# ML estimates for known or invented materials

With ML-HSE06 + spin-orbit coupling, we obtain for GaAs/Si0.03125Ge0.96875, strained to GaAs0.5P0.5 (001) (remark: this method failed a lab check) a conduction band offset (Si0.03125Ge0.96875 relative to GaAs) of 0.0 eV.

With ML-r2SCAN+rVV10 with HSE06 band edges, we obtain for monolayer BiOCl on Ru(11-20) (remark: this method failed a lab check) a Schottky barrier to the conduction band of -0.3 eV.

With ML-DFT-r2SCAN, we obtain for Ce4Nd10Sb9 (space group P63/mcm) a heat of formation of -1.2 eV per atom.

With ML-DFT-r2SCAN, we obtain for CsCaTaWO6 (space group P4bm) an electrical resistivity at 300 K of 27 μΩ cm.

Calculations on V12Cl3O20F (space group P21) with ML-r2SCAN+U yield a predicted band gap E_g of 0.3 eV.

Calculations on AgCrTiS4 (space group P2) with ML-HSE06, on the structure from r2SCAN yield an optical dielectric constant ε_∞ calculated with HSE06 of 11.

Calculations on Ca23F22(F2)2 (space group P4mm) with ML-DFT-r2SCAN yield a heat of formation of -3.3 eV per atom.

Calculations on Er5GeS5 (space group C2/m) with ML-vdW-DF-cx yield a heat of formation of -2.0 eV per atom.

Calculations on Ba8In3SnRh12 (space group Fmmm) with ML-r2SCAN+rVV10 yield a shear modulus G of 23 GPa.

With ML-DFT-HSE06, we obtain for Bi4TeMo3O16 (space group I-4m2) a predicted band gap E_g of 3.1 eV.

Calculations on Cr6Ga2Se9S3 (space group C2) with ML-DFT-HSE06 yield a predicted band gap E_g of 1.1 eV.

With ML-DFT-r2SCAN, we obtain for a dilute Te solute in Pd (space group Fm-3m) a solution enthalpy referenced to the pure solute element of -0.8 eV.